Machine-learning estimates, not calculations

ML-HSE06 predicts that Sb on Si's site next to interstitial vanadium (V, which isn't a vacancy) in α-quartz SiO2 [P3221] (remark: shallow levels aren't counted) has a (0/-) defect level above the top of the valence band of 6.52 eV.
ML-estimated HSE06 predicts that sulfur incorporated on the oxygen sublattice complexed with iron at an interstitial site in baddeleyite-type HfO2 (remark: shallow levels aren't counted) has a (2+/+) defect level above the top of the valence band of 2.61 eV.